Within ML-r²SCAN, orthorhombic YNbRh2Sb2 (#31) (for T = 300 K) is found to have a Cv-weighted anharmonic phonon linewidth as % of frequency of 0.54.
Within ML-r²SCAN, tetragonal Zr2LiH3 (#129) is found to have a magnetic moment of 0.000 μ_B/atom.